Surrogate-model predictions

1. cubic SrSe (100) grown on rhombohedral YOF (0001): surrogate r2SCAN+rVV10 W_sep 0.36 J/m^2
2. tetragonal Mo5Si3 (110) grown on cubic TiNiSn (110): surrogate r2SCAN+rVV10 (remark: this method failed a lab check: work of separation) W_sep 3.72 J/m^2
3. hexagonal NbSi2 (0001) grown on hexagonal Hf5Ge3 (0001): surrogate r2SCAN+rVV10 W_sep 3.74 J/m^2
4. cubic ScNi2 (100) grown on orthorhombic SrSi6N8 (100): surrogate r2SCAN+rVV10 (remark: this method failed a lab check: work of separation) W_sep 3.67 J/m^2
5. cubic Si (111) grown on hexagonal MgMoN2 (0001): surrogate r2SCAN+rVV10 W_sep 2.13 J/m^2
6. orthorhombic HfSi (001) grown on cubic LiI (110): surrogate r2SCAN+rVV10 (remark: this method failed a lab check: work of separation) W_sep 0.5 J/m^2
7. Fm-3m Cu(100) on R-3m CsICl2(11-20): surrogate r2SCAN+rVV10 (remark: this method failed a lab check: work of separation) W_sep 1.39 J/m^2
8. hexagonal NbB2 (10-11) grown on cubic NiAl (110): surrogate r2SCAN+rVV10 W_sep 2.86 J/m^2